The following values are all machine-learning estimates of the named functional's results, rather than calculations or measurements. Some random noise has been added.

For a system consisting of a substitutional boron atom at the buried interface of VSi₂-covered Ge(110) (remark: an idealized interface), the surrogate r²SCAN segregation energy (final minus initial energy as the dopant leaves the semiconductor interior for the best interface site) is -0.31 eV.
Question: For one palladium atom in an interstitial position held at a dopant-vacancy complex of composition SbV in Ge, what is the incremental binding energy (separate cluster and interstitial minus the combined complex, all neutral) in surrogate HSE06? Answer: 3.1 eV.
Using surrogate HSE06, we find that the pair binding energy for neutral pair from neutral constituents (energy released on pairing) for a nearest-neighbor Fe_Si–Sb_Si pair in zinc-blende SiGe (F-43m, atomically ordered alloy) is 1.5 eV.
Note on the Nb_Ga–O_i complex in beta-gallium oxide (C2/m): binding energy (positive if they attract) (between neutral defects) with surrogate HSE06 is 3.1 eV.
Checked the surrogate HSE06 pairing energy (positive = bound) for neutral defects for the O_i–S_i center in diamond-cubic Ge (Fd-3m, no. 227) and got 0.7 eV.
What does surrogate r²SCAN give for the best-site segregation energy of TiGa₃ on Si(100) with zinc at an interstitial site at the interface (remark: an idealized interface)? -1.4 eV.
The segregation energy (minimum dopant energy over interface sites minus its energy within the semiconductor) obtained with surrogate r²SCAN for the boron interstitial at the buried interface of PdSn₃-covered Si(100) (remark: an idealized interface) is -3.51 eV.
Checked the surrogate r²SCAN best-site segregation energy (interface minus semiconductor interior) for germanium substituting for Si at the interface that Si(110) forms with IrSi (remark: an idealized interface) and got 0.18 eV.
With surrogate HSE06, the pair binding energy (energy of the isolated neutral defects minus that of the neutral pair) for the first-neighbour pair formed by tungsten at a site normally held by Mo and one lithium atom in place of a host Mo atom in single-layer MoS₂ is 0.9 eV.
For reference, the surrogate r²SCAN film-substrate work of separation (including relaxation, with the impurity remaining on the surface where it is more stable) for Sn(100) deposited over 1.8e14 silicon atoms per square centimetre on SnO₂(101) (remark: not checked against measurements) is 0.20 J m-2.
Surrogate r²SCAN puts the bulk-to-interface segregation energy for a single vanadium interstitial at the SiGe(100) face beneath a layer of Ga (remark: an idealized interface) at -1.6 eV.
Within surrogate HSE06, the association energy (neutral pair from neutral constituents, energy cost of separating the pair) for the (Fe_{i}–Ba_{B}) defect complex in zinc-blende BN comes to 4.1 eV.
